Estimates, from a fitted model

For each compound: ML-estimated band gap energy [electron-volts]; ML-estimated bulk modulus K [GPa]; ML-estimated linear thermal expansion coefficient [ppm/°C]; ML-estimated optical dielectric constant; ML-estimated heat of formation [eV/atom]
RbNdSiS₄ (P2₁), 3.56 26.3 18.8 4.63 -1.68
CaTc0.98Re0.02O3, 1.21 168 10.8 6.6 -2.45
RbCd₄Sb₅Te₁₂, 0.75 28.6 20.1 18.2 -0.31
Na5Ho4Si2.48Pd1.52O16F, 2.80 107 12.4 3.23 -2.85
PAs2, 0.28 33.6 15.4 13.6 -0.02
GeMgS3, 2.96 48.0 11.5 5.4 -0.97
NdIO, 4.45 39.0 17.8 4.62 -2.98
AgGa0.2In0.8Te2, 1.05 36.4 7.6 8.8 -0.30
CsEr6EuCl12 (R-3), 1.11 28.7 22.2 4.83 -2.27
CsZr₁.₃₄W₀.₆₆O₆, 3.62 94 9.5 3.82 -2.90
ErPd₂Br₃O₁₁, 2.03 33.3 23.4 4.13 -0.63
Tl₀.₉₄In₀.₈Sn₀.₀₆Se₂, 1.63 24.3 9.8 8.3 -0.54
Rb2Nd2Ti3O10, 3.39 108 11.6 4.44 -3.28
Sr₃Tm₂(AsS₄)₄, 2.30 35.3 14.1 5.4 -1.10
CdAg₂GeSe₃S, 1.66 49.0 6.2 7.0 -0.37
Si₀.₉Ge₀.₁C, 2.86 216 2.6 6.6 -0.33
BaNb2F12, 6.46 22.1 20.0 2.30 -3.45
Ga₂Os, 0.47 197 10.7 21.0 -0.25
Cs₃PMo₃O₁₃, 3.12 29.7 24.2 3.16 -2.24
PbSe₀.₆S₀.₄, 0.27 52 20.1 19.6 -0.50
K₆Ta₁.₂Nb₂.₈S₂₅, 1.96 19.4 26.0 4.97 -0.91
AgSmBaTe3, 1.40 37.2 15.4 8.1 -1.42
Sm₄AlBiS₉, 1.99 65 12.0 7.2 -1.82
TlP, 0.41 55 7.9 14.6 0.00